Estimates for ideal, clean interfaces

Rh (001)/LaOBr (001) | estimated r²SCAN+rVV10 (remark: this method failed a lab check: a work of adhesion's change between two substrates) | work of separation 0.79 J/m²
R-3m Ti5Al2C3(0001) on I4/mmm Pt2Si(100) | estimated r²SCAN+rVV10 | work of separation 4.59 J/m²